Values estimated by a neural network for materials that may not exist:

Compound; Space group; Theory; λ_dip (reflectance) [nm]
orthorhombic PtPdZr₂; Amm2, no. 38; ML-DFT-r2SCAN; 416
tetragonal Zn₃Sr₂Ba; P4/mmm, no. 123; ML-DFT-r2SCAN; 666
Ca2Pd4Sn3Ge; P-4m2; ML-DFT-r2SCAN; 410
cubic IrCrVP; F4̄3m, no. 216; ML-DFT-r2SCAN; 517
Ti4Ga3Rh; R-3m; ML-DFT-r2SCAN; 444
Ba2Hg4Sn3Ge; P-4m2; ML-DFT-r2SCAN; 626
tetragonal BeSiNi₄Sn₂Cl; I4/mmm, no. 139; ML-DFT-r2SCAN; 477
Ca2Cu4AgGe3; P-4m2; ML-DFT-r2SCAN; 434
tetragonal MoSr₂O₄; I4/mmm, no. 139; ML-DFT-r2SCAN; 531
hexagonal Al₃Ni₂IrHf₃; P6̄2m, no. 189; ML-DFT-r2SCAN; 573
NaAg2In5; Immm; ML-DFT-r2SCAN; 539
orthorhombic Au₅CrSr₆; Cmmm, no. 65; ML-DFT-r2SCAN; 463
tetragonal Y₂NLa₂; I4/mmm, no. 139; ML-DFT-r2SCAN; 501
hexagonal Pd₂BaO₄; P6₃/m, no. 176; ML-DFT-r2SCAN; 579
tetragonal Rh₂Pd₁₄Al₁₄HoBa₇; P4/mmm, no. 123; ML-DFT-r2SCAN; 435
CrSeS; P3m1; ML-r2SCAN+rVV10; 662
hexagonal IrSc₆P₂; P6̄2m, no. 189; ML-DFT-r2SCAN; 479
orthorhombic NiFeLaCsO₆; Cmmm, no. 65; ML-r2SCAN+U; 541
tetragonal Mg₃AgPt₄La₂; P4̄m2, no. 115; ML-DFT-r2SCAN; 470
orthorhombic Zn₃Sr₂BaSb₆; Fmm2, no. 42; ML-r2SCAN+rVV10; 613
hexagonal Ni₆MgSi₆; P6/mmm, no. 191; ML-DFT-r2SCAN; 444
tetragonal AlY₅Te₄; I4, no. 79; ML-r2SCAN+rVV10; 481
V4FeSi; P4/mmm; ML-DFT-r2SCAN; 485
Y3IrPd2; P4/mmm; ML-DFT-r2SCAN; 419